Machine-learning estimates, not calculations

TiO2, Ga(i) carrying total charge +1, rutile | ML-r2SCAN | rate-limiting migration barrier: 0.91 eV
NiSi2 [Fm-3m], interstitial F diffusion, fluorite-type | surrogate r2SCAN | kinetic barrier to long-range diffusion: 0.72 eV
zinc-blende ZnSe, Fe(i) with charge +1 | estimated r2SCAN | migration barrier: 0.37 eV
rhombohedral LiTaO3, interstitially diffusing Hf in the +2 charge state | estimated r2SCAN | migration barrier: 1.89 eV